Compound; Space group; Method; Remark; Predicted lowest direct bandgap [eV]
ZnEr2Te4; P-421m; ML-r2SCAN+rVV10; 4f levels left out; 0.82